* Nb₃Ge/AlGaSb₂(001) Schottky junction: ML-r2SCAN interfacial energy 0.8 J/m^2
* Li8Cu3ZnGe4 [P-43m], (111) surface: ML-r2SCAN+rVV10 E_surf 1.0 J/m^2
* ZnO/In0.0625Al0.875Ga0.0625N on GaN(0001): ML-HSE06 + spin-orbit coupling (remark: this method failed a lab check) CBO (In₀.₀₆₂₅Al₀.₈₇₅Ga₀.₀₆₂₅N − ZnO) 1.3 eV
* EuFeTeO₆ (21̄1̄2) surface [No. 149]: ML-r2SCAN IP 6.2 eV
* La₂SnO₅ [No. 62], Ca_La center: an ML model of the study of a defect (r2SCAN, against HSE06's band edges, with one trapped carrier's self-interaction removed) (remark: further charges may be stable) ΔHf of the defect at EF = E_VBM + Eg/2 in its most favorable growth limit 0.8 eV
* K2TlCr2HfSe8 [C2/m], (100) surface: ML-r2SCAN meta-GGA (r2SCAN) adsorption energy for *H -0.2 eV
* ScNi₉In₂ [No. 166]: ML-r2SCAN shear modulus 70 GPa
* TaCaSi₃ (131) surface [No. 63]: ML-LDA vacuum work function 4.2 eV
* NaMgAsWO6 [R3]: ML-r2SCAN bulk modulus K 63 GPa
* BaMg₃(CO₃)₄ [No. 155], Cl_O center: ML-HSE06 (remark: further charges may be stable) (1+/0) thermodynamic transition level above the valence band edge 4.1 eV
* dimagnesium stannide (103) surface [No. 62]: ML-r2SCAN vacuum work function 3.9 eV
* IrVO₅ [No. 15]: ML-r2SCAN (remark: without LO-TO splitting) highest phonon wavenumber at q = 0 (without LO–TO splitting) 926 cm⁻¹